Calculated results with some random noise added

{"formula": "LaAlO3", "sg": "R-3c", "case": "interstitial Fe diffusion, rhombohedral, charge +3, unpaired electrons: 3", "xc": "approximate r2SCAN", "migration energy (along [1 2 -1]) [eV]": 1.57}
{"formula": "α-quartz SiO2", "case": "+2 state of Hf interstitial", "xc": "approximate r2SCAN", "remark": "The lowest form's or the saddle's largest moves, in the smaller cell and then in HSE06, add up to over 0.8 Å, so HSE06's value is less sure; At the highest saddle the closed shell isn't the lowest electronic state", "migration barrier (along [0 0 1]) [eV]": 1.27}
{"formula": "GeO2", "case": "C substituting O and migrating via a O vacancy in the 0 charge state, rutile, unpaired electrons: 2", "xc": "approximate HSE06", "remark": "In HSE06 the form with 0 unpaired electrons is 0.08 eV lower, and its own barrier is 2.84 eV", "migration barrier (in all three dimensions) [eV]": 3.27}
{"formula": "wurtzite GaN", "case": "Ti interstitial [+3], unpaired electrons: 1", "xc": "approximate r2SCAN", "migration barrier (within the (0 0 1) plane) [eV]": 1.8}
{"formula": "α-Al2O3", "case": "C_O-V_O pair [-2]", "xc": "approximate HSE06", "remark": "At the highest saddle the closed shell isn't the lowest electronic state", "migration barrier (in all three dimensions) [eV]": 5.08}
{"formula": "BeO", "sg": "P63mc", "case": "migration of interstitial Pt, wurtzite, charge +2", "xc": "approximate r2SCAN", "energy barrier for diffusion (excluding formation) (in all three dimensions) [eV]": 1.03}
{"formula": "InP", "case": "N_P + V_P complex with charge +1, zinc-blende", "xc": "approximate HSE06", "migration barrier (in all three dimensions) [eV]": 2.75}
{"formula": "Sc2O3", "case": "H interstitial carrying total charge -1, bixbyite", "xc": "approximate r2SCAN", "migration barrier (in all three dimensions) [eV]": 1.6}
{"formula": "zinc-blende GaP", "case": "La_Ga-V_Ga pair, q = -3", "xc": "approximate r2SCAN", "remark": "The r2SCAN search in 216 sites also met a path whose top is at only about 2.2 eV", "diffusion barrier (in all three dimensions) [eV]": 3.08}
{"formula": "GaAs", "case": "diffusing P interstitials [+1], zinc-blende", "xc": "approximate HSE06", "diffusion barrier (in all three dimensions) [eV]": 0.79}
{"formula": "WS2", "case": "diffusing Ca interstitials carrying total charge +2, bulk 2H", "xc": "approximate HSE06", "remark": "r2SCAN's barrier changed by -0.29 eV from the smaller supercell to the larger, so it may not be converged in the cell's size", "migration barrier (within the (0 0 1) plane) [eV]": 1.29}
{"formula": "cubic BN", "case": "interstitial Zn in the +2 charge state", "xc": "approximate HSE06", "activation energy for migration (in all three dimensions) [eV]": 1.52}